Every entry in this file is a machine-learned estimate of what the listed functional would return, not a calculated or measured result. Some random noise has been added.

The value we adopt for the ML-r2SCAN segregation energy (energy change on moving the dopant from inside the semiconductor to its most stable interface site) of a substitutional Be atom at the buried interface of TiSi-covered SiGe(110) (remark: an idealized interface) is -1.2 eV.
The ML-HSE06 functional places the pair dissociation energy (energy needed to split the neutral pair into isolated neutral defects) for the N_O substitutional defect as a nearest neighbour of an extra Nb atom between lattice sites in SiO2 (P3221) at 6.5 eV.
In the case of the CoAl(110)/B-ended ScB2(0001) (aluminium diboride structure) boundary decorated with 14.1 atoms of S per square nanometre (remark: this method has passed no lab check, and failed one on pairs that react), the relaxed separation work from ML-r2SCAN+rVV10 is 2.53 J/m2.
Our ML-HSE06 estimate of the binding energy (drop in energy from two distant neutral defects to one neutral pair) for one S atom in place of a host As atom immediately neighbouring Pt substituting for In in In0.5Ga0.5As, with In and Ga in alternate (001) planes (the real alloy is mostly random) is 0.0 eV.
Property: relaxed separation energy per unit area; system: the Ag(111)/RuO2(101) (rutile structure) interface with an amount of Cl equivalent to 0.85 ML (remark: this method has passed no lab check, and failed one on pairs that react); ML-r2SCAN+rVV10 value: 1.2 J/m2.
Property: pairing energy (isolated neutral defects minus neutral pair, positive if bound); system: the Zn_i defect adjacent to the O monovacancy in hexagonal La2O3; ML-HSE06 value: 2.55 eV.
System: Ru at an interstitial site as a nearest neighbour of Cl at a site normally held by O in Al2O3 (R-3c); functional: ML-HSE06; association energy (energy released on pairing, with all species neutral): -1.17 eV.
Density functional theory with ML-r2SCAN puts the segregation energy (dopant energy at the best interface site minus that inside the semiconductor) for an interstitial Nb atom at the interface between TiPt3 and Si(110) (remark: an idealized interface) at -2.4 eV.
The entry for the 1NN complex of S on the Ge sublattice with C occupying one Ge site in SiGe records the ML-HSE06 binding energy (separated minus paired, all defects neutral) as 0.6 eV.
When a vacant site bordered by two Bi and two N in substitutional positions in silicon (remark: all defects neutral) is treated with ML-HSE06, the total vacancy-dopant binding energy is 8.7 eV.
Density functional theory with ML-HSE06 puts the pairwise binding energy for S at an interstitial site immediately neighbouring the Ru interstitial in monoclinic ZrO2 (remark: all defects neutral) at 3.8 eV.
Using ML-r2SCAN, we find that the segregation energy (best interface site versus semiconductor bulk, negative values favour pile-up) for an interstitial vanadium atom in the interfacial region of Ni3Sn4 (relaxed from COD 2106093)/Si(001) (remark: an idealized interface) is -1.86 eV.
For a system consisting of the 1NN complex of one Sc atom in an interstitial position with a single Ru interstitial in C (Fd-3m) (remark: all defects neutral), the ML-HSE06 pairwise binding energy is 5.0 eV.
The ML-HSE06 neutral complex binding energy for Ga at a site normally held by Si immediately neighbouring an interstitial Nb atom in SiGe (F-43m) is about 1.3 eV.
In this work, the binding energy (cost of moving the two defects far apart, all species neutral) for an extra S atom between lattice sites next to the Ga-on-Y substitution in Y2O3 at the ML-HSE06 level is about 2.0 eV.
Applied to one Na atom in place of a host Cu atom and the Zn_i defect on neighbouring sites in Cu2O, ML-HSE06 gives the defect binding energy (pair and separate parts all uncharged, positive means bound) as about 1.65 eV.
